| Compound | Space group | System | Functional | Remark | Result |
|---|---|---|---|---|---|
| PtSbSe | P213 | (210) surface | ML-LDA | - | specific surface energy 0.8 J/m² |
| Rb<sub>10</sub>Ce<sub>2</sub>Pu<sub>3</sub>Cl<sub>25</sub> | R3m | - | ML-HSE06 | - | estimated electronic band gap 3.1 eV |
| KTa<sub>0.75</sub>Nb<sub>0.25</sub>O<sub>3</sub>/Ba<sub>0.5</sub>Sr<sub>0.5</sub>TiO<sub>3</sub> heterojunction on a (001) LaAl<sub>0.25</sub>Sc<sub>0.75</sub>O<sub>3</sub> substrate | - | - | an ML model of a dielectric-dependent hybrid+SOC | this method failed a lab check | valence band offset E<sub>v</sub>(KTa<sub>0.75</sub>Nb<sub>0.25</sub>O<sub>3</sub>) − E<sub>v</sub>(Ba<sub>0.5</sub>Sr<sub>0.5</sub>TiO<sub>3</sub>) -0.3 eV |
| BaAg<sub>2</sub> | Imma | - | ML-r2SCAN | - | unscreened plasma frequency 3.3 eV |
| Au<sub>2</sub>SnBi(011) surface | Pmmn | - | ML-PBEsol | - | vacuum work function 4.4 eV |
| Ag<sub>2</sub>Zn<sub>5</sub>Ga<sub>5</sub>(11-1) surface | C2/m | - | ML-r2SCAN | - | vacuum work function 4.3 eV |
| LaAl<sub>0.25</sub>Y<sub>0.75</sub>O<sub>3</sub>/LaSc<sub>0.75</sub>Lu<sub>0.25</sub>O<sub>3</sub> heterojunction on a (001) Ba<sub>0.5</sub>Sr<sub>0.5</sub>Zr<sub>0.25</sub>Ti<sub>0.75</sub>O<sub>3</sub> substrate | - | - | an ML model of a dielectric-dependent hybrid+SOC | this method failed a lab check | conduction band offset E<sub>c</sub>(LaSc<sub>0.75</sub>Lu<sub>0.25</sub>O<sub>3</sub>) − E<sub>c</sub>(LaAl<sub>0.25</sub>Y<sub>0.75</sub>O<sub>3</sub>) -0.4 eV |
| K<sub>3</sub>As (10-10)/CaMg<sub>2</sub>Sb<sub>2</sub> (0001) | - | - | ML-r²SCAN+rVV10 with HSE06 band edges | - | valence band offset E<sub>v</sub>(K<sub>3</sub>As) − E<sub>v</sub>(CaMg<sub>2</sub>Sb<sub>2</sub>) -0.1 eV |
| SbLaMn2Ga4 | Amm2 | - | ML-r2SCAN | - | unscreened plasma frequency 2.5 eV |
| amorphous Hf<sub>0.7</sub>Y<sub>0.3</sub>O<sub>1.13</sub>N<sub>0.48</sub>/InGaAs<sub>2</sub> interface | - | - | ML-r²SCAN with hybrid band edges | a learned potential made the glass; this method failed a lab check | electron tunneling barrier 2.3 eV |
| ZnSSe (Se content 12.5%)/ZnSTe (Te content 43.75%) heterojunction on a (001) Zn<sub>0.5625</sub>Mg<sub>0.4375</sub>S<sub>0.625</sub>Se<sub>0.375</sub> substrate | - | - | ML-HSE06+SOC | this method failed a lab check | conduction band offset E<sub>c</sub>(ZnS<sub>0.5625</sub>Te<sub>0.4375</sub>) − E<sub>c</sub>(ZnS<sub>0.875</sub>Se<sub>0.125</sub>) 0.2 eV |
| La<sub>2</sub>ThS<sub>5</sub> | Pnma | - | ML-HSE06 | - | estimated electronic band gap 2.3 eV |
| β-Al1.5In0.25Ga0.25O3/β-Al1.25In0.25Ga0.5O3 on β-Al1.25In0.25Ga0.5O3(−201) | - | - | an ML model of a dielectric-dependent hybrid+SOC | this method failed a lab check | conduction band offset E<sub>c</sub>(β-Al<sub>1.25</sub>In<sub>0.25</sub>Ga<sub>0.5</sub>O<sub>3</sub>) − E<sub>c</sub>(β-Al<sub>1.5</sub>In<sub>0.25</sub>Ga<sub>0.25</sub>O<sub>3</sub>) -0.2 eV |
| Sr<sub>6</sub>AlCu<sub>3</sub>P<sub>6</sub>(201) surface | P4<sub>2</sub>/mnm | - | ML-r²SCAN+rVV10 | - | specific surface energy 0.9 J/m² |
| Ag10Ti4O13 | R3 | - | ML-r2SCAN | - | estimated electronic band gap 1.0 eV |
| ZrNb<sub>2</sub>ON<sub>4</sub> | Cmc2<sub>1</sub> | - | ML-r2SCAN | - | ε<sub>s</sub> 37 |
| AgTa<sub>0.75</sub>Nb<sub>0.25</sub>O<sub>3</sub>/Ca<sub>0.5</sub>Pb<sub>0.5</sub>Sn<sub>0.5</sub>Ti<sub>0.5</sub>O<sub>3</sub> heterojunction on a (001) Ba<sub>0.5</sub>Pb<sub>0.5</sub>Sn<sub>0.5</sub>Ti<sub>0.5</sub>O<sub>3</sub> substrate | - | - | an ML model of a dielectric-dependent hybrid+SOC | this method failed a lab check | conduction band offset E<sub>c</sub>(Ca<sub>0.5</sub>Pb<sub>0.5</sub>Sn<sub>0.5</sub>Ti<sub>0.5</sub>O<sub>3</sub>) − E<sub>c</sub>(AgTa<sub>0.75</sub>Nb<sub>0.25</sub>O<sub>3</sub>) 0.9 eV |
| V4GaAs2S | P-6m2 | - | ML-r2SCAN | - | shear modulus 73 GPa |
| CeO<sub>2</sub> (111)/Si (110) | - | - | ML-r²SCAN+rVV10 with HSE06 band edges | - | valence band offset E<sub>v</sub>(CeO<sub>2</sub>) − E<sub>v</sub>(Si) -2.1 eV |
| PtTe contact to single-layer WSi<sub>2</sub>N<sub>4</sub> | - | - | ML-r²SCAN+rVV10 with HSE06 band edges | this method failed a lab check | n-SBH 1.7 eV |
| amorphous Al<sub>2</sub>O<sub>3</sub> with a MnSi<sub>3</sub> overlayer | - | - | ML-r2SCAN | a learned potential made the glass; this method failed a lab check | effective metal work function 4.1 eV |
| Al in W at 550 K | - | - | ML-r2SCAN | - | grain-boundary segregation free energy ΔG<sub>seg</sub> -0.6 eV |
| ErSc<sub>2</sub>O<sub>4</sub>Br | P4/mmm | at a temperature of 300 K | ML-r2SCAN | - | lattice thermal conductivity κ<sub>pure</sub> of isotopically pure material 7 W m-1 K-1 |
| AuSnAs(110) surface | F-43m | - | ML-r2SCAN | - | vacuum work function 4.6 eV |